| Formula | Symmetry | Case | Method | Remark | Result |
|---|---|---|---|---|---|
| C9H11ClN6O2 | P21 | - | ML-r2SCAN+rVV10 | - | formation energy per atom -0.18 eV per atom |
| amorphous Al67Ta24P9 oxide | - | - | ML-r2SCAN with HSE06's shift | a learned potential made the glass; this method failed a lab check | predicted Eg (Tauc) 5.09 eV |
| (100) AgZnPSe4 surface | Pna21, #33 | from the bulk band edges | ML-r2SCAN | - | ionization energy 5.85 eV |
| dititanium nitride (Ti2N) | Pnma, #62 | migration of the Ti vacancy, path: the easiest | ML-r2SCAN on a learned potential's paths | - | migration barrier Em 1.83 eV |
| Ca3ZnSr2 | P4/mmm | - | ML-r2SCAN | - | formation energy per atom -0.05 eV per atom |
| LaCr4N4 | I4/m | - | ML-HSE06 | - | predicted band gap 0.00 eV |
| amorphous Si60K13Te27 | - | - | ML-r2SCAN+rVV10 | a learned potential made the glass | formation energy -0.08 eV per atom |
| P6/mmm TaB2 (0001) on R-3c Ti2O3 (0001) | - | - | ML-r2SCAN+rVV10 | this method failed a lab check | interfacial work of separation 3.01 J/m2 |
| amorphous Y90Co6Nb4 oxynitride with 59% N | - | - | ML-r2SCAN with HSE06's shift | a learned potential made the glass; this method failed a lab check | predicted Eg (Tauc) 2.84 eV |
| Ag2SnAu3 | Pm | - | ML-r2SCAN | - | electron-phonon resistivity at 300 K 11.1 micro-ohm cm |
| amorphous Zr-Hf-Si-O (cation ratio Zr:Hf:Si = 53:41:6) | - | - | ML-r2SCAN | a learned potential made the glass | static dielectric constant ε0 20.6 |
| K2BeO2 | Ibam | at 300 K | ML-r2SCAN | - | isotopically pure κph 3.3 W/m·K |
| amorphous Se-S-Sb-Ge (24 at.% S, 16 at.% Sb and 15 at.% Ge, balance Se) | - | - | ML-r2SCAN+D3 | a learned potential made the glass | predicted bandgap energy with band tails omitted 1.80 eV |
| K2NaAlH6 | R-3m, #166 | K_i center | ML-HSE06 | further charges may be stable | ε(+/0) − Ev 3.67 eV |
| amorphous Se-Ge-As (20 at.% Ge and 19 at.% As, balance Se) | - | - | ML-r2SCAN+rVV10 | a learned potential made the glass | ρ 4.25 g/cm³ |
| CuNpF6 | P-1, #2 | - | ML-r2SCAN | - | hole effective mass 7.0 m0 |